Output of a DFT surrogate for known or invented materials (not calculations).

When MgB2 on Ge(110) is calculated with ML-DFT-r2SCAN, the interface energy is 0.89 J/m².
We ran ML-DFT-r2SCAN on the Au₃Cu/4H-SiC(0001̄) contact and found that its interface energy is 1.38 J/m².
We ran ML-DFT-r2SCAN on the PdSn/c-BN(110) contact and found that its interface energy is 3.85 J/m².
When the LaPd₃/InAlAs₂(001) contact is calculated with ML-DFT-r2SCAN, the interface energy is 0.07 J/m².
We ran ML-DFT-r2SCAN on the ZrC/BeTe(110) contact and found that its interface energy is 0.48 J/m².
When Ru2B3 on Si(110), with segregated Sc is calculated with ML-DFT-r2SCAN, the interface energy is 0.16 J/m².
We ran ML-DFT-r2SCAN on the CrB/InP(110) contact and found that its interface energy is 1.92 J/m².
We ran ML-DFT-r2SCAN on the WN/InP(001) contact and found that its interface energy is -1.06 J/m².
When the ScCo₂/ZnO(0001̄) contact is calculated with ML-DFT-r2SCAN, the interface energy is -3.60 J/m².
We ran ML-DFT-r2SCAN on the ZrRu/6H-SiC(0001̄) contact and found that its interface energy is 1.96 J/m².
We ran ML-DFT-r2SCAN on BeCo on 4H-SiC(0001) and found that its interface energy is 1.08 J/m².
When the Y₅Si₃/Ga₂AsP(001) contact is calculated with ML-DFT-r2SCAN, the interface energy is -1.08 J/m².
When the MgPd/AlGaN₂(0001) contact is calculated with ML-DFT-r2SCAN, the interface energy is 1.49 J/m².
When Nb3Sn on GaP(001) is calculated with ML-DFT-r2SCAN, the interface energy is 0.29 J/m².
When the YSi/CdS(0001̄) contact is calculated with ML-DFT-r2SCAN, the interface energy is -1.79 J/m².
When the TaIr/ZnS(110) contact is calculated with ML-DFT-r2SCAN, the interface energy is 1.34 J/m².
We ran ML-DFT-r2SCAN on the Ti₃Rh₅/O-terminated diamond(110) contact and found that its interface energy is -1.79 J/m².
We ran ML-DFT-r2SCAN on the NiGe/c-BN(110) contact and found that its interface energy is 3.90 J/m².
We ran ML-DFT-r2SCAN on the CaMg₂/AlN(101̄0) contact and found that its interface energy is 1.49 J/m².
We ran ML-DFT-r2SCAN on NiSb on diamond(001) and found that its interface energy is 4.27 J/m².
When C49-TiSi2 on α-Ga2O3(0001) is calculated with ML-DFT-r2SCAN, the interface energy is -2.64 J/m².
We ran ML-DFT-r2SCAN on the PdCu₃/c-BN(001) contact and found that its interface energy is 4.68 J/m².
When the WB₂/AlGaAs₂(001) contact is calculated with ML-DFT-r2SCAN, the interface energy is 1.85 J/m².
We ran ML-DFT-r2SCAN on the LaSi₂/AlAs(110) contact and found that its interface energy is 0.14 J/m².
We ran ML-DFT-r2SCAN on the CuAl/AlGaN₂(0001) contact and found that its interface energy is 0.84 J/m².
When the Be₂Fe/Si(111) contact is calculated with ML-DFT-r2SCAN, the interface energy is 1.56 J/m².
We ran ML-DFT-r2SCAN on the ScAs/AlAs(001) contact and found that its interface energy is 1.06 J/m².
When ErSi on InGaP2(110) is calculated with ML-DFT-r2SCAN, the interface energy is -0.45 J/m².
We ran ML-DFT-r2SCAN on the ReO₃/Si(001) contact, with Zn segregated at the interface and found that its interface energy is -2.24 J/m².
We ran ML-DFT-r2SCAN on NbS on GaP(001) and found that its interface energy is 0.41 J/m².
When the YIr₂/GaSb(110) contact is calculated with ML-DFT-r2SCAN, the interface energy is 0.41 J/m².
When the TaNi₃/diamond(110) contact is calculated with ML-DFT-r2SCAN, the interface energy is 3.92 J/m².